{"formula": "Sc3GaS6", "sg": "Cmc2_1", "case": "(110)-oriented surface", "xc": "ML-r2SCAN+rVV10", "filled surface states above valence top [eV]": 0.463}
{"formula": "RbRaPS4", "sg": "Pnma", "case": "(101) surface", "xc": "ML-r2SCAN+rVV10", "filled surface states above valence top [eV]": 0.375}